Machine-learning estimates, not calculations

## rutile SnO2 (space group P42/mnm), complex of Ge in place of one Sn atom and Zn substituting for Sn
ML-HSE06 results
remark: shallow levels aren't counted
energy of the 0/-1 transition above the valence band top: 0.98 eV

## θ-Al2O3, vacant Al site immediately neighbouring a single Ca atom replacing Al
estimated HSE06 results
remark: shallow levels aren't counted
0/-1 ionization level above the VBM: 1.48 eV

## HfO2 (space group Pca21), Sc at a site normally held by Hf and the Ta_Hf substitutional defect side by side
ML-predicted HSE06 results
remark: shallow levels aren't counted
+1/0 ionization level above the VBM: 0.55 eV

## 4H-SiC, nearest-neighbor pair of Sn substituting for C and B on the C site
ML-estimated HSE06 results
remark: shallow levels aren't counted
+1/0 ionization level above the VBM: 1.07 eV

## bulk 2H-MoS2, complex of a B_Mo substitution and a magnesium atom occupying a molybdenum site
ML-predicted HSE06 results
remark: shallow levels aren't counted
0/-1 level relative to the VBM: 0.33 eV

## zinc-blende InP, As_In-N_P pair
ML-estimated HSE06 results
remark: shallow levels aren't counted
thermodynamic +2/+1 level above the valence band: 0.27 eV

## hexagonal La2O3, N on O's site next to interstitial Co
surrogate HSE06 results
remark: shallow levels aren't counted
+2/+1 ionization level above the VBM: 2.23 eV

## rock-salt MgO, Fe on Mg's site next to Zn on Mg's site
ML-predicted HSE06 results
remark: shallow levels aren't counted
+2/+1 level relative to the VBM: 0.69 eV